Crystal	Space group	Theory	Estimated band-gap energy [eV]
monoclinic BaMgVF6	P2/m	ML-HSE	3.6